Estimates for ideal, clean interfaces

According to ML-estimated r2SCAN+rVV10, TaC(100) grown on CsCuO(110) (remark: this method failed a lab check: work of separation) has a work of separation W_sep of 0.47 J/m2. According to ML-estimated r2SCAN+rVV10, PrH2(110) grown on LiPb(11-20) has a work of separation W_sep of 0.94 J/m2. According to ML-estimated r2SCAN+rVV10, the IrO2(100)/K(110) interface (remark: this method has passed no lab check, and failed one on pairs that react) has a work of separation W_sep of 2.23 J/m2. According to ML-estimated r2SCAN+rVV10, NiAl(110) grown on Pt2Si(101) has a work of separation W_sep of 2.81 J/m2. At the ML-estimated r2SCAN+rVV10 level, P63/mmc Ti3SiC2(10-12) on Fm-3m SrSe(100) (remark: this method failed a lab check: work of separation) shows a work of separation W_sep of 0.65 J/m2. According to ML-estimated r2SCAN+rVV10, P4/mmm TiAl(001) on I-4 Cu2ZnSnSe4(001) (remark: this method failed a lab check: work of separation) has a work of separation W_sep of 3.74 J/m2. At the ML-estimated r2SCAN+rVV10 level, W5Si3(100) grown on ThGe(100) shows a work of separation W_sep of 2.29 J/m2. At the ML-estimated r2SCAN+rVV10 level, PdCu3(111) grown on MgO2H2(0001) (remark: this method failed a lab check: work of separation) shows a work of separation W_sep of 0.49 J/m2. According to ML-estimated r2SCAN+rVV10, Pd(100) grown on RbDyO2(10-11) (remark: this method failed a lab check: work of separation) has a work of separation W_sep of 1.01 J/m2. At the ML-estimated r2SCAN+rVV10 level, Pd5B2(100) grown on LaPt2(111) shows a work of separation W_sep of 3.45 J/m2. At the ML-estimated r2SCAN+rVV10 level, MnGa(001) grown on NiB(010) shows a work of separation W_sep of 3.5 J/m2. According to ML-estimated r2SCAN+rVV10, MoO3(100) grown on LaTaO4(100) has a work of separation W_sep of 0.56 J/m2. At the ML-estimated r2SCAN+rVV10 level, the TaN-terminated Ta2N(10−11)/Zr(0001) interface (remark: this method has passed no lab check, and failed one on pairs that react) shows a work of separation W_sep of 3.79 J/m2. According to ML-estimated r2SCAN+rVV10, VB(111) grown on ZrSi(111) has a work of separation W_sep of 3.73 J/m2. According to ML-estimated r2SCAN+rVV10, Pm-3m TmAu(111) on F-43m CuI(110) (remark: this method failed a lab check: work of separation) has a work of separation W_sep of 1.59 J/m2. At the ML-estimated r2SCAN+rVV10 level, Ag3Sn(100) grown on MgRh2O4(111) (remark: this method failed a lab check: work of separation) shows a work of separation W_sep of 1.88 J/m2. According to ML-estimated r2SCAN+rVV10, HfW2(110) grown on CoSi(110) has a work of separation W_sep of 4.87 J/m2. At the ML-estimated r2SCAN+rVV10 level, HoTe(100) grown on Mg(0001) shows a work of separation W_sep of 0.89 J/m2. At the ML-estimated r2SCAN+rVV10 level, Pt2Si(100) grown on Ge3N4(10-10) (remark: this method failed a lab check: work of separation) shows a work of separation W_sep of 2.6 J/m2. At the ML-estimated r2SCAN+rVV10 level, Mo3B2(100) grown on Ta(100) shows a work of separation W_sep of 5.12 J/m2. At the ML-estimated r2SCAN+rVV10 level, tetragonal YSi2(001) grown on SrCaGe(001) (remark: this method failed a lab check: work of separation) shows a work of separation W_sep of 1.33 J/m2. At the ML-estimated r2SCAN+rVV10 level, NbP(001) grown on HfO2(001) [Pbca] (remark: this method failed a lab check: work of separation) shows a work of separation W_sep of 2.36 J/m2. At the ML-estimated r2SCAN+rVV10 level, CsAu(110) grown on GdAlO3(100) shows a work of separation W_sep of 0.44 J/m2. At the ML-estimated r2SCAN+rVV10 level, YZn(110) grown on Sr3GeO(100) (remark: this method failed a lab check: work of separation) shows a work of separation W_sep of 1.05 J/m2. At the ML-estimated r2SCAN+rVV10 level, the CaMoO4(112)/Mo(110) interface (remark: this method failed a lab check: a work of adhesion's change between two substrates) shows a work of separation W_sep of 1.38 J/m2. At the ML-estimated r2SCAN+rVV10 level, Pnma TiSi(210) on Pnma Sr3GeO(010) (remark: this method failed a lab check: work of separation) shows a work of separation W_sep of 1.36 J/m2. At the ML-estimated r2SCAN+rVV10 level, PdGe(011) grown on Tl2PtCl6(111) (remark: this method failed a lab check: work of separation) shows a work of separation W_sep of 0.63 J/m2. At the ML-estimated r2SCAN+rVV10 level, VTc(111) grown on Nb3Ge(111) shows a work of separation W_sep of 5.77 J/m2. At the ML-estimated r2SCAN+rVV10 level, CrB(111) grown on ZnO(10-10) (remark: this method failed a lab check: work of separation) shows a work of separation W_sep of 1.71 J/m2. At the ML-estimated r2SCAN+rVV10 level, KCl(110) grown on rhombohedral Ga2O3(0001) shows a work of separation W_sep of 0.87 J/m2. At the ML-estimated r2SCAN+rVV10 level, K2SiF6(110) grown on rhombohedral CuAlO2(01-12) shows a work of separation W_sep of 0.32 J/m2. At the ML-estimated r2SCAN+rVV10 level, Mg(10-10) grown on TaB(010) shows a work of separation W_sep of 3.17 J/m2.